Estimated by a model fitted to DFT

dimolybdenum nitride (101)–ruthenium aluminide (110) interface by ML-r2SCAN+rVV10 (remark: this method has passed no lab check, and failed one on pairs that react) → ideal work of separation (W_sep) 3.98 J/m²
Ca3PN(100)/lanthanum vanadate (010) stack by ML-r2SCAN+rVV10 → separation work 1.09 J/m²
lithium phosphate (110)–iridium(001) interface by ML-r2SCAN+rVV10 (remark: this method failed a lab check: a work of adhesion's change between two substrates) → ideal work of separation (W_sep) 0.66 J/m²
Sr3Sn2O7(100)/zinc germanium arsenide (100) stack by ML-r2SCAN+rVV10 → separation work 0.96 J/m²
tungsten diboride (0001)/tantalum nitride (10-11) (P-6m2) stack by ML-r2SCAN+rVV10 → separation work 4.88 J/m²
Pnma SrNbO3(010) on P-6m2 WC(10-10) by ML-r2SCAN+rVV10 → separation work 3.28 J/m²
tungsten carbide (10-11)/AlB2-type yttrium disilicide (11-20) stack by ML-r2SCAN+rVV10 → separation work 3.13 J/m²
HfPdSn(110)/copper indium telluride (110) stack by ML-r2SCAN+rVV10 → separation work 2.04 J/m²
TmIn3(100)/tin dioxide (110) stack by ML-r2SCAN+rVV10 (remark: this method failed a lab check: work of separation) → separation work 2.43 J/m²
tantalum monoboride (010)/cubic lanthanum oxide (110) stack by ML-r2SCAN+rVV10 (remark: this method failed a lab check: work of separation) → separation work 1.79 J/m²
zirconium carbide (100)/ScPdSb(100) stack by ML-r2SCAN+rVV10 (remark: this method failed a lab check: work of separation) → separation work 1.4 J/m²
hexagonal niobium nitride (10-10)/thallium indium diselenide (211) stack by ML-r2SCAN+rVV10 (remark: this method failed a lab check: work of separation) → separation work 0.64 J/m²
antimony trisulfide (100)/calcium monophosphide (10-10) stack by ML-r2SCAN+rVV10 → separation work 0.85 J/m²
beryllium(0001)/MgAl2C2(0001) stack by ML-r2SCAN+rVV10 (remark: this method failed a lab check: work of separation) → separation work 1.56 J/m²
LaZn(100)/magnesium telluride (10-10) stack by ML-r2SCAN+rVV10 (remark: this method failed a lab check: work of separation) → separation work 1.02 J/m²
lanthanum monosulfide (100)/Ba2BiSbO6(11-20) stack by ML-r2SCAN+rVV10 (remark: this method failed a lab check: work of separation) → separation work 1.94 J/m²
P42/mnm SnO2(100) on Fddd RuAl2(111) by ML-r2SCAN+rVV10 → separation work 2.1 J/m²
manganese antimonide (10-10)/niobium(110) stack by ML-r2SCAN+rVV10 → separation work 2.75 J/m²
Hf2Ge(101)/zinc oxide (10-10) stack by ML-r2SCAN+rVV10 (remark: this method failed a lab check: work of separation) → separation work 2.29 J/m²
baddeleyite-structured zirconia(001)–titanium nitride (001) interface by ML-r2SCAN+rVV10 (remark: this method failed a lab check: a work of adhesion's change between two substrates) → ideal work of separation (W_sep) 1.09 J/m²
hafnium disilicide (021)/SrZn2As2(0001) stack by ML-r2SCAN+rVV10 (remark: this method failed a lab check: work of separation) → separation work 1.06 J/m²
Ni(111) on N-ended TaN(0001) (tungsten carbide structure) by ML-r2SCAN+rVV10 (remark: this method has passed no lab check, and failed one on pairs that react) → ideal work of separation (W_sep) 3.66 J/m²
Pnma Ni2Si(100) on Fd-3m Si(110) by ML-r2SCAN+rVV10 (remark: this method failed a lab check: work of separation) → separation work 3.57 J/m²
baddeleyite-structured hafnium oxide (−111)–titanium(0001) interface by ML-r2SCAN+rVV10 (remark: this method failed a lab check: a work of adhesion's change between two substrates) → ideal work of separation (W_sep) 2.55 J/m²
V3B4(001)/Ti2AlC(0001) stack by ML-r2SCAN+rVV10 → separation work 4.43 J/m²
SrNbO3(010)/gallium arsenide (100) stack by ML-r2SCAN+rVV10 (remark: this method failed a lab check: work of separation) → separation work 1.54 J/m²
Fm-3m LaMg3(111) on P-3m1 Sm2O2S(0001) by ML-r2SCAN+rVV10 (remark: this method failed a lab check: work of separation) → separation work 1.57 J/m²
Ba2ZnSb2(010)/zinc cyanamide (110) stack by ML-r2SCAN+rVV10 → separation work 0.76 J/m²
barium zinc oxysulfide (011)/indium monoselenide (0001) (P-6m2) stack by ML-r2SCAN+rVV10 → separation work 0.35 J/m²
P4/mmm TaRu(110) on P-31c Ti6O(0001) by ML-r2SCAN+rVV10 → separation work 4.9 J/m²
indium arsenide (111)A/KSmS2(0001) stack by ML-r2SCAN+rVV10 → separation work 0.25 J/m²
titanium disilicide (111) (Fddd)/indium monosulfide (010) stack by ML-r2SCAN+rVV10 (remark: this method failed a lab check: work of separation) → separation work 1.26 J/m²